At the ML-r²SCAN+rVV10 with HSE06 band edges level, a K (110)/TiO2 (110) (rutile type) stack shows an electron barrier of 0.31 eV.

At the ML-r2SCAN meta-GGA level, Y2ZrAg9Te6Pt9 (P-1) shows a shear modulus of 28.3 GPa.

According to ML-HSE06 hybrid DFT, As2 Ba1 Se4(33-1) surface (Cc) (from the bulk band edges) has an ionization potential of 5.59 eV.

According to ML-RPBE, Hf3 In1 Ru4(01-12) surface (R-3m) has an adsorption energy of H by RPBE of -0.76 eV.

At the ML-r²SCAN, without spin-orbit coupling, averaged at 300 K, over all directions level, nickel diselenide (C2) shows a mean hole mass of 0.79 mₑ.

At the ML-r2SCAN meta-GGA level, Ba1 La4 O13 Si3 (P-4b2) shows a shear modulus of 52 GPa.

At the ML-RPBE level, Au1 Ir4(121) surface (I4/m) shows an adsorption energy of O by RPBE of 0.85 eV.

According to ML-r2SCAN meta-GGA, Ba1 Ce1 O6 Sr1 Th1 (Pm-3m) has a predicted band gap of 2.70 eV.

At the ML-r²SCAN+D3 level, a-GeSiSe (atomic ratio Ge:Si:Se = 17:19:64) (remark: a learned potential made the glass) shows a predicted gap without tail states of 1.96 eV.

According to ML-r²SCAN+rVV10, a monoclinic As2Te3 (001)/cubic GaP (100) junction (remark: this method failed a lab check) has a work of separation of 0.85 J/m².

According to ML-HSE06+SOC, the Ga0.6875In0.3125N/Ga0.9375Al0.0625N heterojunction grown on GaN(0001) (remark: this method failed a lab check) has a hole barrier from the first layer into the second of 0.43 eV.

At the ML-r2SCAN meta-GGA level, a-Al–Zr–Bi–O (24.1 at.% Al, 12 at.% Zr, 1.5 at.% Bi and 62.4 at.% O) (remark: a learned potential made the glass) shows a static dielectric constant of 13.9.

According to ML-r2SCAN meta-GGA, a film of Zr3Cu on amorphous HfSiO4 (remark: a learned potential made the glass) has a unrelaxed work of separation of 2.63 J/m².

At the ML-r²SCAN+rVV10 level, a Co (0001)/Mg-terminated cubic perovskite-type KMgF3 (001) stack (remark: this method failed a lab check) shows a work of separation of 0.53 J/m².

At the ML-r2SCAN meta-GGA level, Ba3In2Sn2 (Immm) shows a shear modulus of 20.2 GPa.

At the ML-r²SCAN with HSE06 band edges level, a Na substitutional on Ba in Ba2 Bi2 O5 (P2_1/c) (under the most favorable growth conditions for the defect) (remark: further charges may be stable) shows a formation energy with Fermi level in mid gap of 0.34 eV.